Approximate values from a learned model for known or invented materials

SrCaY₂S₅ [No. 23] by ML-r2SCAN and r2SCAN+rVV10 -> maximum polar-mode LO frequency ωLO 376 cm^-1
CaAg(001) on Pt₂Si(112) by ML-r2SCAN+rVV10 -> ΔΦ (CaAg relative to Pt₂Si) -2.17 eV
PtSn₂ [No. 164] by ML-r²SCAN -> elastic stiffness constant C13 66 GPa
RaAgF₄ [No. 140] by ML-r²SCAN -> vibrational free energy at 200 K 9.2 meV atom⁻¹
Ti₂Al₂Rh [No. 127] by ML-r²SCAN -> reflectance at 450 nm 50.5 %
C₁₆H₁₀Ti₄O₈Mg₂ [No. 14] by ML-r2SCAN+rVV10 shifted to the HSE06 gap -> birefringence Δn at long wavelengths 0.32
MgLi2Zn3Ga2 [P3m1] by ML-r²SCAN -> reflectance at 550 nm 66.0 %
KSbO3 [R-3], at 300 K by ML-r²SCAN -> median heat-carrier lifetime 11.3 ps